{"formula": "film of VRh on InP(110)", "xc": "ML-r2SCAN with HSE06 band edges", "remark": "this method failed a lab check", "Schottky barrier Φp [eV]": 1.00}
{"formula": "LaPd2Zn4", "sg": "P42/mnm, #136", "xc": "ML-r²SCAN", "Pugh's ratio B/G": 3.85}
{"formula": "SrCu2Sn2Te4", "sg": "Cm", "xc": "ML-r2SCAN+rVV10 shifted to the HSE06 gap", "predicted onset–gap separation (E_onset − E_gap) [eV]": 0.254}
{"formula": "LiZnSbO4", "sg": "I-4", "xc": "ML-r²SCAN", "elastic stiffness C12 [GPa]": 49}
{"formula": "Ni2ZnSi", "sg": "Fm-3m, #225", "xc": "ML-r²SCAN", "maximum integrated spin magnetization within an atomic sphere [μB]": 0.25}
{"formula": "lithium metathiogermanate", "sg": "Cmc21, #36", "case": "(010) surface", "xc": "ML-r²SCAN", "average surface stress (fxx + fyy)/2 (positive in tension) [N/m]": 0.00}
{"formula": "Os3PtGa4", "sg": "Pmmm", "xc": "ML-r²SCAN", "longitudinal elastic wave velocity (vl) [km/s]": 4.87}
{"formula": "Sc6Cr2Re2C5N7", "sg": "P63/mmc, #194", "xc": "ML-r²SCAN", "volume scaling exponent of the magnetic moment": 2.74}
{"formula": "ordered K2Sr0.5Ca2.5", "sg": "P4/mmm, #123", "xc": "ML-r²SCAN", "dielectric loss factor ε″ at 633 nm wavelength": 2.5}
{"formula": "La3CrO6", "sg": "R-3", "xc": "ML-r2SCAN+U", "electron DOS effective mass [m_e]": 5.2}
{"formula": "Ba3Ru2Sn4", "sg": "Pm, #6", "xc": "ML-r²SCAN", "reflectance at 450 nm [%]": 41.4}
{"formula": "InGa17O18(AsO4)6", "sg": "P1", "xc": "ML-r²SCAN", "conduction-band effective mass along c [m_e]": 0.33}
{"formula": "Lu2Ga2P2O11", "sg": "P1, #1", "xc": "ML-r²SCAN", "elastic stiffness C11 [GPa]": 181}
{"formula": "Rb3Fe2(TaO4)3", "sg": "P2/m", "xc": "ML-HSE06", "predicted direct band gap [eV]": 3.61}
{"formula": "Cs2RbPb2Cl7", "sg": "I4/mmm", "xc": "ML-r2SCAN+rVV10", "transverse wave speed cT [km/s]": 1.43}
{"formula": "RbBi", "sg": "P212121, #19", "xc": "ML-r2SCAN+rVV10", "hole effective mass along the c axis [m_e]": 2.66}